Machine-learning estimates, not calculations

P6/mmm AlB2(0001) on P-3m1 MgCl2(0001) / ML-r2SCAN+rVV10 (remark: this method failed a lab check: work of separation) / work of interfacial separation 0.27 J/m^2
Hf(0001)/W5Si3(101) / ML-r2SCAN+rVV10 (remark: this method has passed no lab check, and failed one on pairs that react) / work of separation (WoS) 4.52 J/m^2
GdAlO3(100) (Pnma) covered by Cs(110) (Im-3m) / ML-r2SCAN+rVV10 (remark: this method failed a lab check: work of separation) / work of interfacial separation 0.61 J/m^2
Mo2C(010) (Pbcn) covered by ZrSi(010) (Cmcm) / ML-r2SCAN+rVV10 / work of interfacial separation 3.72 J/m^2
LiBr(100) (Fm-3m) covered by VNi3(001) (I4/mmm) / ML-r2SCAN+rVV10 (remark: this method failed a lab check: work of separation) / work of interfacial separation 0.63 J/m^2
P-3m1 Co2AlSi2(11-20) on Cmcm InI(001) / ML-r2SCAN+rVV10 (remark: this method failed a lab check: work of separation) / work of interfacial separation 0.81 J/m^2
Mg3Nb6O11(0001) (P-3m1) covered by TiSe2(0001) (P-3m1) / ML-r2SCAN+rVV10 (remark: this method failed a lab check: work of separation) / work of interfacial separation 1.28 J/m^2
CrI3(0001) (R-3) covered by CdS(10-10) (P6_3mc) / ML-r2SCAN+rVV10 / work of interfacial separation 0.25 J/m^2
ScPdSb(100) (F-43m) covered by SrNb4O6(001) (P4/mmm) / ML-r2SCAN+rVV10 (remark: this method failed a lab check: work of separation) / work of interfacial separation 1.16 J/m^2
P63/mmc Pr(0001) on P-3m1 Ho2O2Se(0001) / ML-r2SCAN+rVV10 (remark: this method failed a lab check: work of separation) / work of interfacial separation 2.01 J/m^2
Sc2O3(100) (Ia-3) covered by Fe2B(001) (I4/mcm) / ML-r2SCAN+rVV10 (remark: this method failed a lab check: work of separation) / work of interfacial separation 1.37 J/m^2
P-6m2 TaN(10-11) on P4/mmm MnIr(110) / ML-r2SCAN+rVV10 / work of interfacial separation 4.6 J/m^2
P63/mmc Ti2GaN(0001) on Pnma Nb2C(100) / ML-r2SCAN+rVV10 / work of interfacial separation 3.61 J/m^2
I41/amd Zr9S2(001) on Fm-3m Ir(111) / ML-r2SCAN+rVV10 / work of interfacial separation 5.13 J/m^2
Cu(001)/Nb2C(01−12) / ML-r2SCAN+rVV10 (remark: this method has passed no lab check, and failed one on pairs that react) / work of separation (WoS) 3.17 J/m^2
Cu2SnTe3(101) (Imm2) covered by CrSb(0001) (P6_3/mmc) / ML-r2SCAN+rVV10 / work of interfacial separation 1.83 J/m^2
I4/m Nb5Te4(110) on P4/mbm RbAlF4(001) / ML-r2SCAN+rVV10 (remark: this method failed a lab check: work of separation) / work of interfacial separation 0.13 J/m^2
Pm-3m Ni3Si(111) on Fm-3m CdO(100) / ML-r2SCAN+rVV10 (remark: this method failed a lab check: work of separation) / work of interfacial separation 1.59 J/m^2
RuSi(110) (P2_13) covered by Nb3Si2(100) (P4/mbm) / ML-r2SCAN+rVV10 (remark: this method failed a lab check: work of separation) / work of interfacial separation 4.44 J/m^2
Cd2GeAs4(001) (Pnma) covered by V2AlC(0001) (P6_3/mmc) / ML-r2SCAN+rVV10 (remark: this method failed a lab check: work of separation) / work of interfacial separation 2.65 J/m^2
R-3m BaGeF6(10-10) on I-42d SiO2(110) / ML-r2SCAN+rVV10 / work of interfacial separation 1.13 J/m^2
MoP(10-10) (P-6m2) covered by TaIr3(100) (Pm-3m) / ML-r2SCAN+rVV10 / work of interfacial separation 4.56 J/m^2
NaMgF3(001) (Pnma) covered by Ac2O3(0001) (P-3m1) / ML-r2SCAN+rVV10 / work of interfacial separation 1.06 J/m^2
NbAs(103) (I4_1md) covered by MnAl(001) (P4/mmm) / ML-r2SCAN+rVV10 / work of interfacial separation 2.8 J/m^2